We used a machine-learned model to estimate what the named method would give for every value below; these are not calculations or measurements. Some random noise has been added.

Method: surrogate r2SCAN; property: energy of segregation (dopant at the optimal interface site minus dopant in the semiconductor); structure: a single F interstitial located at the Si(111)/VIr boundary (remark: an idealized interface); value: -1.7 eV.
Turning to the N_Si substitutional defect located at the Si(001)/HfRu (relaxed from COD 1538250) boundary (remark: an idealized interface), the surrogate r2SCAN dopant segregation energy amounts to -2.1 eV.
Surrogate r2SCAN predicts the segregation energy per dopant atom for the Zr_i defect at the boundary between Ge(110) and a film of Sr5Ge3 (remark: an idealized interface) to be -2.20 eV.
System: a single Te atom replacing Si sitting between the WN film and the Si(110) surface (remark: an idealized interface); functional: surrogate r2SCAN; minimum segregation energy (interface minus semiconductor interior, at the most favourable site): -1.09 eV.
Within the surrogate r2SCAN approximation, the best-site segregation energy for the S_i defect sitting between the Au film and the SiGe(110) surface (remark: an idealized interface) takes the value about -2.80 eV.
System: an interface between Yb and Si(111) containing B on a host lattice site (remark: an idealized interface); functional: surrogate r2SCAN; bulk-to-interface transfer energy (dopant energy at the best interface site minus that in the semiconductor): -0.5 eV.
Note on NbSi2 on SiGe(110) with the Sb_Si substitutional defect at the interface (remark: an idealized interface): interfacial dopant segregation energy with surrogate r2SCAN is -1.0 eV.
Modelling a single Se atom replacing Si at an interface site in the amorphous Y0.8Ta0.2O1.7/SiGe3(001) stack (remark: an idealized interface; a learned potential made the glass) with surrogate r2SCAN, one finds that the interface segregation energy (lowest-energy interface site minus semiconductor bulk site) is -1.92 eV.
Surrogate r2SCAN puts the dopant segregation energy for the Ti3Cu4 (relaxed from COD 1525233)/Si(001) interface with a single Au interstitial (remark: an idealized interface) at about -2.8 eV.
Modelling one Pd atom in an interstitial position at the interface of Re on Ge(110) (remark: an idealized interface) with surrogate r2SCAN, one finds that the best-site segregation energy is -1.8 eV.
